A dilute W solute in Si [I41/amd] was studied in ML-r²SCAN, where its enthalpy of solution from the pure element equals 1.57 eV. A dilute Sr impurity in hexagonal lanthanum metal [P63/mmc, #194] was studied in ML-r²SCAN, where its enthalpy of solution from the pure element equals 0.42 eV. Within ML-r²SCAN+rVV10, a dilute Cu impurity in rhombohedral elemental bismuth [R-3m, #166] is found to have an enthalpy of solution from the pure element of 1.65 eV. Within ML-r²SCAN, a dilute Ba solute in Ta [P63/mmc] is found to have an enthalpy of solution from the pure element of 5.08 eV. A dilute Hf impurity in hexagonal germanium [P63/mmc, #194] was studied in ML-r²SCAN, where its enthalpy of solution from the pure element equals 0.80 eV. Within ML-r²SCAN, a dilute Ti impurity in cubic beryllium [Fm-3m, #225] is found to have an enthalpy of solution from the pure element of 0.33 eV. A dilute Sb impurity in cubic elemental manganese [P4132, #213] was studied in ML-r²SCAN, where its enthalpy of solution from the pure element equals -0.15 eV. Within ML-r²SCAN, a dilute Cu impurity in cubic elemental chromium [Im-3m, #229] is found to have an enthalpy of solution from the pure element of 0.90 eV. Within ML-r²SCAN, a dilute Al impurity in cubic molybdenum [P4132, #213] is found to have an enthalpy of solution from the pure element of -0.71 eV. A dilute Bi solute in Sb [C2/m] was studied in ML-r²SCAN+rVV10, where its enthalpy of solution from the pure element equals 0.14 eV. Within ML-r²SCAN, a dilute Au impurity in aluminium is found to have an enthalpy of solution from the pure element of -0.47 eV. A dilute Al solute in W [Im-3m] was studied in ML-r²SCAN, where its enthalpy of solution from the pure element equals 0.02 eV. Within ML-r²SCAN+rVV10, a dilute Zn impurity in rhombohedral arsenic [R-3m, #166] is found to have an enthalpy of solution from the pure element of 0.40 eV. A dilute Rh impurity in omega-phase titanium was studied in ML-r²SCAN, where its enthalpy of solution from the pure element equals -0.98 eV. Within ML-r²SCAN, a dilute Sn impurity in hexagonal cobalt metal [P63/mmc, #194] is found to have an enthalpy of solution from the pure element of 0.71 eV. A dilute Te impurity in columbium was studied in ML-r²SCAN, where its enthalpy of solution from the pure element equals -0.65 eV.